According to ML-HSE06, NaHo3AlBO8 in P-1 (remark: 4f moments left out) has a net spin moment of 0.000 μB/atom.
At the ML-r2SCAN level, BaCaCuNiGe2 in P2/m shows a net spin moment of 0.001 μB/atom.
According to ML-r2SCAN0, Mg8(WO4)(SO4)7 in R-3 has a net spin moment of 0.000 μB/atom.
At the ML-r2SCAN level, Ta3Nb4B4C4 in Immm shows a net spin moment of 0.000 μB/atom.